Estimated by a model fitted to DFT

| crystal | method | remark | work of separation W_sep [J/m^2] |
|---|---|---|---|
| F-43m CuBr(110) on P-42m AgIn5Se8(001) | ML-estimated r2SCAN+rVV10 | - | 0.21 |
| cubic Laves phase YRh2(100) on top of bcc Cr(111) | ML-estimated r2SCAN+rVV10 | - | 3.94 |
| Pnma ZrGe(001) on Fm-3m Pb(111) | ML-estimated r2SCAN+rVV10 | - | 1.42 |
| MAX-phase V2GaC(10-10) on top of tetragonal Sn(101) | ML-estimated r2SCAN+rVV10 | - | 1.56 |
| cubic GaN(110) on top of tetragonal PtS(101) | ML-estimated r2SCAN+rVV10 | - | 1.12 |
| orthorhombic RbO(011) on top of tetragonal GeO2(100) | ML-estimated r2SCAN+rVV10 | - | 0.57 |
| rhombohedral NaHF2(11-20) on top of bixbyite Dy2O3(110) | ML-estimated r2SCAN+rVV10 | - | 1.48 |
| Hf(0001)/Ti-terminated PbTiO3(100) | ML-estimated r2SCAN+rVV10 | this method failed a lab check: a work of adhesion's change between two substrates | 3.11 |
| Al3Sc(111) on NaF(001) (rock salt structure) | ML-estimated r2SCAN+rVV10 | this method failed a lab check: a work of adhesion's change between two substrates | 0.39 |
| trigonal PtSe2(0001) on top of cubic GaN(110) | ML-estimated r2SCAN+rVV10 | this method failed a lab check: work of separation | 0.54 |
| Pnma Ir2Si(100) on Pm-3m KMgH3(100) | ML-estimated r2SCAN+rVV10 | this method failed a lab check: work of separation | 1.3 |
| tetragonal CuAl2(211) on top of orthorhombic Pd2B(010) | ML-estimated r2SCAN+rVV10 | - | 2.98 |
| cubic LaH2(111) on top of cubic Ca(110) | ML-estimated r2SCAN+rVV10 | - | 0.85 |
| cubic PrH2(111) on top of orthorhombic Ba2ZnAs2(110) | ML-estimated r2SCAN+rVV10 | this method failed a lab check: work of separation | 0.58 |
| Sr(001)/polar orthorhombic hafnia-structured HfO2(110) | ML-estimated r2SCAN+rVV10 | this method failed a lab check: a work of adhesion's change between two substrates | 1.14 |
| P21/c LaTaO4(001) on Fd-3m La2Hf2O7(110) | ML-estimated r2SCAN+rVV10 | - | 1.23 |
| Zn(0001)/LiTaO3(11−20) | ML-estimated r2SCAN+rVV10 | this method failed a lab check: a work of adhesion's change between two substrates | 0.57 |
| AgMg(110) on ReB2(11−20) (rhenium diboride structure) | ML-estimated r2SCAN+rVV10 | this method has passed no lab check, and failed one on pairs that react | 2.95 |
| hexagonal Ta4AlC3(0001) on top of cubic YIr2(111) | ML-estimated r2SCAN+rVV10 | - | 4.41 |
| Fm-3m Cu(111) on Fm-3m Li2S(110) | ML-estimated r2SCAN+rVV10 | this method failed a lab check: work of separation | 1.01 |
| cubic LaRh2(110) on top of cubic LaNi2(100) | ML-estimated r2SCAN+rVV10 | - | 2.97 |
| hexagonal Mg(10-10) on top of tetragonal SrGa4(103) | ML-estimated r2SCAN+rVV10 | - | 1.29 |
| F-43m ScPdSb(100) on F-43m HfPdSn(100) | ML-estimated r2SCAN+rVV10 | - | 2.74 |
| tetragonal FeNi(001) on top of cubic NaCl(110) | ML-estimated r2SCAN+rVV10 | this method failed a lab check: work of separation | 0.51 |